ML-r²SCAN+rVV10 gives Im-3m Ta(110) on P63mc CdBr2(0001) [4H polytype] (remark: this method failed a lab check) a work of separation of 0.80 J m-2.
ML-r²SCAN+rVV10 predicts that Co(0001) (P63/mmc) covered by GaP(110) (F-43m) (remark: this method failed a lab check) has a work of separation of 2.53 J m-2.
ML-r²SCAN+rVV10 gives Pd2Si(10-10) (P-62m) covered by Na2S(111) (Fm-3m) (remark: this method failed a lab check) a work of separation of 0.93 J m-2.
ML-r²SCAN+rVV10 predicts that Zn2SnO4(010) (Imma) [spinel (110)] covered by NbIr3(100) (Pm-3m) (remark: this method failed a lab check) has a work of separation of 3.50 J m-2.